Surrogate-model predictions

Calculations on a CoSi2(110)/Sr2GeSe4(010) junction with estimated r²SCAN+rVV10 (remark: this method failed a lab check: work of separation) yield a work of interfacial separation of 1 J/m².
With estimated r²SCAN+rVV10, we obtain for Pm-3n W(111) on R-3m KNdS2(0001) (remark: this method failed a lab check: work of separation) a work of interfacial separation of 0.6 J/m².